Machine-learning estimates, not calculations

formula, theory, remark, result
iron palladium (001) grown on zinc thiogallate (100), ML-predicted r2SCAN+rVV10, this method failed a lab check: work of separation, work of separation (WoS) 1.91 J/m2
Mo2GaC(0001) grown on beryllium(0001), ML-predicted r2SCAN+rVV10, -, work of separation (WoS) 4.93 J/m2
Pt(111) on ZrSi(111) (FeB structure), ML-predicted r2SCAN+rVV10, "this method has passed no lab check, and failed one on pairs that react", interfacial cleavage energy 4.56 J/m2
MgAu(110) grown on magnesium fluoride (110), ML-predicted r2SCAN+rVV10, this method failed a lab check: work of separation, work of separation (WoS) 0.62 J/m2
copper indium telluride (110) grown on RbO(011), ML-predicted r2SCAN+rVV10, -, work of separation (WoS) 0.29 J/m2
monoclinic bismuth vanadate (010) grown on ferroelectric orthorhombic hafnium oxide (100), ML-predicted r2SCAN+rVV10, -, work of separation (WoS) 2.32 J/m2
Ba3SnO(111) grown on gallium arsenide (111)B, ML-predicted r2SCAN+rVV10, this method failed a lab check: work of separation, work of separation (WoS) 2 J/m2
lanthanum monotelluride (100) grown on yttrium platinum antimonide (110), ML-predicted r2SCAN+rVV10, this method failed a lab check: work of separation, work of separation (WoS) 1.51 J/m2